ML-DFT-r2SCAN gives Sc dissolved in Co (hcp) at 600 K a grain boundary segregation free energy of -0.70 eV. ML-DFT-r2SCAN gives nitrogen in nickel at 500 K a grain boundary segregation free energy of -0.89 eV. ML-DFT-r2SCAN gives rhodium in nickel at 650 K a grain boundary segregation free energy of -0.25 eV. ML-DFT-r2SCAN gives gallium in silver at 900 K a grain boundary segregation free energy of -0.20 eV. ML-DFT-r2SCAN predicts that gold in platinum at 650 K has a grain boundary segregation free energy of -0.16 eV. ML-DFT-r2SCAN gives Pd in Mo at 750 K a grain boundary segregation free energy of -1.14 eV. ML-DFT-r2SCAN gives antimony in copper at 400 K a grain boundary segregation free energy of -0.75 eV. ML-DFT-r2SCAN predicts that Tl dissolved in Co (hcp) at 900 K has a grain boundary segregation free energy of -0.81 eV. ML-DFT-r2SCAN predicts that iodine in silver at 500 K has a grain boundary segregation free energy of -0.66 eV. ML-DFT-r2SCAN predicts that oxygen in aluminum at 550 K has a grain boundary segregation free energy of -0.33 eV. ML-DFT-r2SCAN predicts that bromine in aluminum at 900 K has a grain boundary segregation free energy of -1.59 eV. ML-DFT-r2SCAN gives sodium in aluminum at 750 K a grain boundary segregation free energy of -0.77 eV.